ML-r2SCAN with HSE06 band edges gives Zr₅Ge₃ deposited on GaN(101̄0) (remark: this method failed a lab check) a hole Schottky barrier of 2.3 eV.